Machine-learning estimates, not calculations

We ran ML-estimated r2SCAN+rVV10 on silver oxide (100) on InGaO₃(10-12) and found that its work of separation W_sep is 1.25 J/m^2. We ran ML-estimated r2SCAN+rVV10 on beryllium selenide (110) on lanthanum yttrium oxide (001) and found that its work of separation W_sep is 1.59 J/m^2. We ran ML-estimated r2SCAN+rVV10 on SrCuAs(0001) on aluminum antimonide (111)A and found that its work of separation W_sep is 1.19 J/m^2. We ran ML-estimated r2SCAN+rVV10 on I-4 Ni3P(100) on I4/mcm Ir3Si(110) and found that its work of separation W_sep is 4.11 J/m^2. When titanium monoboride (001) on YCuS₂(100) is calculated with ML-estimated r2SCAN+rVV10 (remark: this method failed a lab check: work of separation), the work of separation W_sep is 2.67 J/m^2. We ran ML-estimated r2SCAN+rVV10 on HfRu(110) on SrMg(100) and found that its work of separation W_sep is 2.38 J/m^2. When lanthanum hafnate (110) on barium hexafluorostannate (10-10) is calculated with ML-estimated r2SCAN+rVV10, the work of separation W_sep is 0.74 J/m^2. We ran ML-estimated r2SCAN+rVV10 on platinum digermanide (010) on copper aluminum diselenide (110) (remark: this method failed a lab check: work of separation) and found that its work of separation W_sep is 1.05 J/m^2. When NdGa₂(0001) on Zr₂N₂S(0001) is calculated with ML-estimated r2SCAN+rVV10 (remark: this method failed a lab check: work of separation), the work of separation W_sep is 2.08 J/m^2. We ran ML-estimated r2SCAN+rVV10 on Ni₃Sn₄(100) on niobium phosphide (001) and found that its work of separation W_sep is 3.81 J/m^2. When platinum(110) on lanthanum yttrium oxide (100) is calculated with ML-estimated r2SCAN+rVV10 (remark: this method failed a lab check: work of separation), the work of separation W_sep is 1.9 J/m^2. When SrSn(001) on silver oxide (110) is calculated with ML-estimated r2SCAN+rVV10 (remark: this method failed a lab check: work of separation), the work of separation W_sep is 2.58 J/m^2. We ran ML-estimated r2SCAN+rVV10 on titanium silicon carbide (0001) on RbTbS₂(0001) (remark: this method failed a lab check: work of separation) and found that its work of separation W_sep is 0.46 J/m^2. When titanium diantimonide (110) on Zr₂InN(0001) is calculated with ML-estimated r2SCAN+rVV10, the work of separation W_sep is 3.49 J/m^2. When aluminum(111) on AlInAs₂(100) [zincblende (110)] is calculated with ML-estimated r2SCAN+rVV10 (remark: this method failed a lab check: work of separation), the work of separation W_sep is 0.97 J/m^2. When SrAg₅(11-21) on yttrium monosilicide (001) is calculated with ML-estimated r2SCAN+rVV10, the work of separation W_sep is 1.75 J/m^2. When dizirconium silicide (211) on sodium(100) is calculated with ML-estimated r2SCAN+rVV10, the work of separation W_sep is 1.07 J/m^2. We ran ML-estimated r2SCAN+rVV10 on barium indate (100) on silicon carbide (100) (F-43m) and found that its work of separation W_sep is 3.96 J/m^2. When Nb₃Pt(110) on TcP₃(100) is calculated with ML-estimated r2SCAN+rVV10 (remark: this method failed a lab check: work of separation), the work of separation W_sep is 3.68 J/m^2. When Sb₂Te(0001) on gallium(II) sulfide (0001) is calculated with ML-estimated r2SCAN+rVV10 (remark: this method failed a lab check: work of separation), the work of separation W_sep is 0.21 J/m^2. When rhodium(111) on calcium scandate (001) is calculated with ML-estimated r2SCAN+rVV10 (remark: this method failed a lab check: work of separation), the work of separation W_sep is 1.57 J/m^2. When CoGa(110) on arsenic telluride (100) is calculated with ML-estimated r2SCAN+rVV10 (remark: this method failed a lab check: work of separation), the work of separation W_sep is 0.8 J/m^2. When molybdenum diphosphide (010) on ferric oxide (01-12) is calculated with ML-estimated r2SCAN+rVV10 (remark: this method failed a lab check: work of separation), the work of separation W_sep is 0.96 J/m^2. When rhenium(0001) on FeNi(101) is calculated with ML-estimated r2SCAN+rVV10, the work of separation W_sep is 4.91 J/m^2. We ran ML-estimated r2SCAN+rVV10 on tantalum disilicide (0001) on cesium hexachlorostannate (111) (remark: this method failed a lab check: work of separation) and found that its work of separation W_sep is 0.86 J/m^2. When indium(001) on orthorhombic perovskite barium titanate (100) is calculated with ML-estimated r2SCAN+rVV10 (remark: this method failed a lab check: work of separation), the work of separation W_sep is 0.7 J/m^2. When ditungsten carbide (010) on MnIr(101) is calculated with ML-estimated r2SCAN+rVV10, the work of separation W_sep is 4.46 J/m^2. We ran ML-estimated r2SCAN+rVV10 on sodium(110) on CaTi₂O₄(010) and found that its work of separation W_sep is 0.95 J/m^2. We ran ML-estimated r2SCAN+rVV10 on zinc oxide (10-10) on boron phosphide (100) and found that its work of separation W_sep is 2.02 J/m^2. We ran ML-estimated r2SCAN+rVV10 on Fm-3m Ca(111) on I41md NbAs(001) and found that its work of separation W_sep is 2.36 J/m^2. When TmTl(110) on LuIr₂(110) is calculated with ML-estimated r2SCAN+rVV10, the work of separation W_sep is 3.51 J/m^2. We ran ML-estimated r2SCAN+rVV10 on SrPd₅(10-10) on sodium magnesium fluoride (010) (remark: this method failed a lab check: work of separation) and found that its work of separation W_sep is 0.73 J/m^2.